formula	space group	system	method	remark	result
Li3Ag(NO3)4	R32	-	ML-r²SCAN	-	effective mass of electrons 3 m_0
Al$_{4}$Cr$_{5}$Se$_{12}$	P2/m	-	ML-r2SCAN+U+rVV10	-	bulk modulus K 51 GPa
Ti$_{2}$O$_{2}$(GeO$_{3}$)	Aem2	(120) surface plane, from the bulk band edges	ML-r2SCAN+rVV10	-	VBM depth below vacuum 5.9 eV
carborundum	P6$_{3}$mc	$\mathrm{Al_{C}}$	ML-HSE	further charges may be stable	(−/0) acceptor level above the valence band 2.0 eV
Sr$_{2}$YTaS$_{6}$	P2$_{1}$/c	-	ML-r²SCAN	-	high-frequency dielectric constant ε$_{∞}$ 7.7
β-AlGaO$_{3}$–β-In$_{0.25}$Ga$_{1.75}$O$_{3}$ heterointerface, strained to β-In$_{0.25}$Ga$_{1.75}$O$_{3}$ ($\bar{2}$01)	-	-	an ML model of a dielectric-dependent hybrid+SOC	this method failed a lab check	valence band discontinuity ΔE$_{v}$ (positive if higher in β-AlGaO$_{3}$) -0.2 eV
Sn$_{2}$SiSe$_{4}$	Cm	-	ML-r2SCAN and r2SCAN+rVV10	-	high-frequency dielectric constant ε$_{∞}$ 10
Mo (110) deposited on TaN (110) (rock salt type)	-	-	ML-r2SCAN+rVV10	this method failed a lab check	work of separation 4.6 J m⁻²
Pd2ZrO5	P-1	-	ML-r2SCAN+U	-	formation energy per atom -1.7 eV/atom
CuAu (101) deposited on shcherbinaite-type V$_{2}$O$_{5}$ (001)	-	-	ML-r2SCAN+rVV10 with HSE06 band edges	-	E$_{c}$ − E$_{F}$ at the interface 0.5 eV
amorphous BaZrLiO$_{x}$ (Ba:Zr:Li = 57:31:12)	-	-	ML-r2SCAN+rVV10	a learned potential made the glass	tensile modulus 54 GPa
Tl2O3	R-3c	-	ML-r²SCAN	-	shear modulus G 37 GPa
Hf$_{6}$PdAu	Pm$\bar{3}$	-	ML-GGA-PBEsol	-	bulk modulus K 138 GPa
Ti$_{4}$Mn$_{3}$Pt (111) surface	Pmmm	-	ML-r²SCAN	-	workfunction 3.9 eV
In$_{0.5}$Ga$_{0.5}$As–AlAs$_{0.9375}$Sb$_{0.0625}$ heterointerface, strained to InP (001)	-	-	ML-HSE06+SOC	this method failed a lab check	conduction band discontinuity ΔE$_{c}$ (positive if higher in AlAs$_{0.9375}$Sb$_{0.0625}$) 0.6 eV
amorphous TeYZrO$_{x}$ (Te:Y:Zr = 42:35:23)	-	-	ML-r2SCAN+rVV10	a learned potential made the glass	tensile modulus 73 GPa
PbF$_{2}$ (111) [Fm$\bar{3}$m] with a LaRh$_{2}$ (110) [Fd$\bar{3}$m] overlayer, fit 2	-	-	ML-r2SCAN+rVV10 with HSE06 band edges	this method failed a lab check	E$_{c}$ − E$_{F}$ at the interface 1.7 eV
Rh (111) deposited on Al-terminated 211 MAX-type Ta$_{2}$AlC (0001)	-	-	ML-r2SCAN+rVV10	this method failed a lab check	work of separation 5.2 J m⁻²
Pt$_{3}$Hg$_{4}$	R$\bar{3}$m	-	ML-r²SCAN	-	room-temperature resistivity 12 μΩ cm
Mg$_{3}$ZnSe$_{4}$	P$\bar{4}$3m	$\mathrm{Nd_{Zn}}$	ML-r2SCAN+rVV10 with HSE06 band edges	further charges may be stable; 4f levels left out	(0/+) donor level above the valence band 3.2 eV
scandium trihydroxide	P6$_{3}$/m	-	ML-r²SCAN	-	static dielectric constant κ 15
Au$_{2}$Hf$_{6}$N$_{9}$H$_{2}$	P$\bar{3}$m1	-	ML-r²SCAN	-	formation energy per atom -1.3 eV/atom
Ni$_{3}$SiO$_{5}$	P3m1	-	ML-G0W0 with spin-orbit coupling	-	estimated E$_{g}$ 3.7 eV
FeHfZrS$_{5}$	P2$_{1}$/m	$\mathrm{Hf_{i}}$	ML-r2SCAN+rVV10 with HSE06 band edges	further charges may be stable	(0/+) donor level above the valence band 1.3 eV